Estimates for ideal, clean interfaces

Si(100) (Fd-3m)/La2Si2O7(011) (P21/c) interface / surrogate r2SCAN+rVV10 / work of interfacial separation: 1.13 J/m^2
P63/mmc Re(0001) on P63mc ZnS(0001)A [4H polytype] / surrogate r2SCAN+rVV10 (remark: this method failed a lab check: work of separation) / work of interfacial separation: 2.07 J/m^2
ThTe(110) (Pm-3m)/InGaP2(100) (P-4m2) [zincblende (110)] interface / surrogate r2SCAN+rVV10 (remark: this method failed a lab check: work of separation) / work of interfacial separation: 1.67 J/m^2
P-1 Ca2V2O7(001) on C2/m ZnV2O6(001) / surrogate r2SCAN+rVV10 / work of interfacial separation: 0.98 J/m^2
interface between Ni(111) and CrB-structured YSi(111) / surrogate r2SCAN+rVV10 (remark: this method has passed no lab check, and failed one on pairs that react) / work of separation (WoS): 3.37 J/m^2
GaS(0001) (P63/mmc)/Ge2Sb2Te5(0001) (P-3m1) interface / surrogate r2SCAN+rVV10 / work of interfacial separation: 0.22 J/m^2
interface between Sr(111) and rhenium diboride-structured ReB2(11−20) / surrogate r2SCAN+rVV10 (remark: this method has passed no lab check, and failed one on pairs that react) / work of separation (WoS): 2.58 J/m^2
Tb(0001) (P63/mmc)/VH2(111) (Fm-3m) interface / surrogate r2SCAN+rVV10 / work of interfacial separation: 2.74 J/m^2
LaPd3(100) (Pm-3m)/YbSi2(10-11) (P6/mmm) interface / surrogate r2SCAN+rVV10 / work of interfacial separation: 3.08 J/m^2
Fm-3m ScN(100) on Fm-3m LiCl(100) / surrogate r2SCAN+rVV10 / work of interfacial separation: 0.39 J/m^2
CaAg(001) (Cmcm)/NbBO4(100) (I41/amd) interface / surrogate r2SCAN+rVV10 (remark: this method failed a lab check: work of separation) / work of interfacial separation: 1.82 J/m^2
CaF2(110) (Fm-3m)/DyCl3(010) (Cmcm) interface / surrogate r2SCAN+rVV10 / work of interfacial separation: 0.24 J/m^2
SiO2(110) (I-42d)/RbLuO2(10-14) (R-3m) interface / surrogate r2SCAN+rVV10 / work of interfacial separation: 1.99 J/m^2
HoTl(111) (Pm-3m)/CdZnTe2(001) (P-4m2) [zincblende (100)] interface / surrogate r2SCAN+rVV10 (remark: this method failed a lab check: work of separation) / work of interfacial separation: 1.6 J/m^2
Ir(100) (Fm-3m)/TaB2(0001) (P6/mmm) interface / surrogate r2SCAN+rVV10 / work of interfacial separation: 7.17 J/m^2
MgB2(10-11) (P6/mmm)/TiTe2(0001) (P-3m1) interface / surrogate r2SCAN+rVV10 / work of interfacial separation: 0.78 J/m^2
Sb(01-15) (R-3m)/Ru(10-11) (P63/mmc) interface / surrogate r2SCAN+rVV10 / work of interfacial separation: 2.83 J/m^2
Fm-3m Cu(100) on P63/mmc C(0001) / surrogate r2SCAN+rVV10 / work of interfacial separation: 0.45 J/m^2
Cu2GeTe3(010) (Imm2)/Bi2O2Se(103) (I4/mmm) interface / surrogate r2SCAN+rVV10 (remark: this method failed a lab check: work of separation) / work of interfacial separation: 0.49 J/m^2
Cr2AlC(0001) (P63/mmc)/IrF3(10-14) (R-3c) interface / surrogate r2SCAN+rVV10 (remark: this method failed a lab check: work of separation) / work of interfacial separation: 4.21 J/m^2
Rh(001) on SiO2(001) (α-cristobalite structure) / surrogate r2SCAN+rVV10 (remark: this method failed a lab check: a work of adhesion's change between two substrates) / work of separation (WoS): 2.19 J/m^2
PtSe2(0001) (P-3m1)/SrZn2As2(0001) (P-3m1) interface / surrogate r2SCAN+rVV10 (remark: this method failed a lab check: work of separation) / work of interfacial separation: 0.44 J/m^2
MgGeAs2(001) (I-42d)/YCuO2(11-20) (P63/mmc) interface / surrogate r2SCAN+rVV10 / work of interfacial separation: 1.62 J/m^2
Mg(10-11) (P63/mmc)/TiSe(10-10) (P63/mmc) interface / surrogate r2SCAN+rVV10 / work of interfacial separation: 0.96 J/m^2